Estimates, from a fitted model

Property summary for Cs2NaAlCl6: ML-estimated highest phonon frequency, 323 cm⁻¹.
The standard ML-estimated highest phonon frequency of the rubidium arsenide RbAs₂ is 295 wavenumbers.
For LaYGe: ML-estimated highest zone-centre phonon frequency ≈ 180 cm⁻¹
It is known that Bi1 Cl1 Se1 has an ML-estimated highest phonon frequency of 230 cm⁻¹.
Ba₂Ni₀.₀₈Ca₀.₉₂ReO₆ [Fm3̄m, No. 225], ML-estimated highest phonon frequency: 700 cm⁻¹ (RT)
The ML-estimated highest Γ-point phonon frequency characteristic of KNaIrC2 is 1647 cm⁻¹.